# Approximate values from a learned model for materials that may not exist (not calculations)

[ML-DFT-r2SCAN] amorphous Co79La12Zr9 (remark: a learned potential made the glass; the modulus is about 15% above a fully relaxed glass's): elastic modulus (E) = 95 GPa
[ML-DFT-r2SCAN] glassy Co₇₃Hf₁₃B₁₀Si₄ (remark: a learned potential made the glass; the modulus is about 15% above a fully relaxed glass's): elastic modulus (E) = 157 GPa